Machine-learning estimates, not calculations

Q: What does estimated HSE06 give for a Cl–C defect pair (Clᵢ–C_{In}) in InP?
A: The binding energy of the complex (C_{In}⁺¹ + Clᵢ⁺¹ → (C_{In}-Clᵢ)⁺², isolated defects minus complex) is 0.66 eV.